According to ML-r2SCAN+rVV10, Cd1 P1 Se1 Y1(110) (Fdd2, orthorhombic) has an ionisation energy of 5.17 eV. At the ML-r²SCAN level, a (2-1-13) slab of ZnAl2S4 (zinc thioaluminate) (R3, rhombohedral) shows an ionisation energy of 6.42 eV. At the ML-LDA level, Li8 N12 Zr7(001) (C2/m, monoclinic) shows an ionisation energy of 2.61 eV. At the ML-r²SCAN level, Pb4 S4 Sn1 Te1(11-26) (R3m, rhombohedral) shows an ionisation energy of 4.59 eV. At the ML-r²SCAN level, N4 Sr3 W1(021) (Pbca, orthorhombic) shows an ionisation energy of 2.64 eV. At the ML-r²SCAN level, the (01-1) surface of Na2Li2MgCuH6 (P-1) shows an ionisation energy of 3.38 eV. At the ML-r²SCAN level, As1 In1 Te3 Zn3(11-20) (R3m, rhombohedral) shows an ionisation energy of 5.32 eV. According to ML-r²SCAN, the (001) surface of Li4MoO5 (P-1) has an ionisation energy of 5.73 eV. At the ML-r2SCAN+rVV10 level, Ga2 Se6 Zn3(001) (C2, monoclinic) shows an ionisation energy of 5.84 eV. At the ML-r2SCAN+rVV10 level, Al1 In1 S2 Se1(10-11) (P61, hexagonal) shows an ionisation energy of 6.10 eV. At the ML-r2SCAN+rVV10 level, Al1 I1 S1(110) (Pca21, orthorhombic) shows an ionisation energy of 6.45 eV. According to ML-r²SCAN, a (010) slab of SrS (strontium sulfide) (C2/c, monoclinic) has an ionisation energy of 4.47 eV.